# Output of a DFT surrogate for materials that may not exist (not calculations)

When NaCl (110) with a Pt (001) overlayer is calculated with ML-r2SCAN+rVV10 with HSE06 band edges, the n-type barrier height is 3.14 eV.